Surrogate-model predictions for known or invented materials (not calculations).

* crystalline OsRh gate on a-ZrO$_{2}$: ML-r2SCAN (remark: a learned potential made the glass) unrelaxed interfacial separation energy per unit area 1.6 J m-2
* InGaAs (25% In)/InAs$_{0.125}$P$_{0.5625}$Sb$_{0.3125}$ heterostructure grown on GaSb(001): ML-HSE06 with spin–orbit coupling (remark: this method failed a lab check) valence band offset (first layer relative to the second layer) 0.1 eV
* YRhAlB$_{6}$(101) surface (Pmma, no. 51): ML-r2SCAN E$_{surf}$ 2.1 J m-2
* CaBiZnVO$_{6}$ (Pmm2, no. 25), O vacancy hopping, ion charge: -2, path: the easiest: ML-r2SCAN on a learned potential's paths activation barrier for hopping 0.6 eV
* CoNb(100) surface (Pmma, no. 51): ML-r2SCAN DFT-r2SCAN adsorption energy of atomic hydrogen -0.9 eV
* amorphous Sb$_{23}$Ga$_{15}$S$_{62}$: an ML model of a learned potential mass density 3.8 g/cm3
* In$_{2}$O$_{3}$(100) covered by OsAl$_{2}$(001), lattice match 2: ML-r2SCAN+rVV10 (remark: this method failed a lab check) ideal work of separation 2.9 J m-2
* amorphous SiO2/HfO2 with an oxide layer of 50% B and 50% Mg, at 10.9×10¹⁴ cations/cm²: ML-r2SCAN (remark: a learned potential made the glass; this method failed a lab check; the HfO2 is largely crystalline) ΔV$_{th}$ -0.28 V
* YGa$_{5}$Zn$_{3}$ (P6$_{3}$/mcm, no. 193): ML-r2SCAN ħω_p 5.5 eV
* amorphous 70.5Sc$_{2}$O$_{3}$-20Y$_{2}$O$_{3}$-9.5MgO (mol%): ML-r2SCAN+rVV10 (remark: a learned potential made the glass) formation energy E$_{f}$ -3.7 eV atom⁻¹
* film of Re(0001) on polar orthorhombic hafnia-type HfO$_{2}$(100): ML-r2SCAN+rVV10 (remark: this method failed a lab check) ideal work of separation 1.8 J m-2
* Ca$_{2}$Sn$_{2}$Ge$_{2}$As (R-3m, no. 166): ML-r2SCAN formation energy from the elements -0.6 eV atom⁻¹
* Cr$_{2}$Pd$_{6}$Au (Fmmm, no. 69): ML-LDA formation energy from the elements 0.0 eV atom⁻¹
* amorphous Sb$_{51}$Se$_{10}$Si$_{10}$S$_{29}$: ML-r2SCAN+D3 (remark: a learned potential made the glass) predicted band gap excluding tail states 1.3 eV
* Sr$_{3}$CaMg$_{8}$Zn$_{3}$Rh$_{5}$ (P-3m1, no. 164): ML-r2SCAN resistivity ρ at 300 K 21 uOhm cm
* TaS$_{2}$–monolayer PtS$_{2}$ interface: ML-r2SCAN+rVV10 unrelaxed separation energy per unit area 0.3 J m-2
* RhO2 on AlGaN2(000-1): ML-r2SCAN interface energy -3.5 J m-2
* amorphous B0.8Ba0.2O1.4 on Si: ML-r2SCAN with hybrid band edges (remark: a learned potential made the glass; this method failed a lab check) conduction band offset (insulator relative to the semiconductor) 2.5 eV
* PtTe–monolayer MoSSe (S side down) interface: ML-r2SCAN+rVV10 unrelaxed separation energy per unit area 0.3 J m-2
* YMgIn (P-62m), (11-21) surface: ML-RPBE adsorption energy of atomic hydrogen at the GGA-RPBE level -0.8 eV
* Th$_{4}$WBi$_{2}$ (I4/mcm, no. 140), (Bi_Th + Th_Bi) defect complex, charge: 0: ML-r2SCAN site-exchange energy for two neighboring atoms 2.5 eV
* Hf$_{2}$Zr$_{2}$C$_{3}$(111) surface (C2/c, no. 15): ML-r2SCAN E$_{surf}$ 2.2 J m-2
* SrLi2TiS4 (I222): ML-r2SCAN static k value 13
* amorphous Ge$_{37}$Si$_{8}$Se$_{55}$: ML-r2SCAN+rVV10 (remark: a learned potential made the glass) formation energy E$_{f}$ -0.2 eV atom⁻¹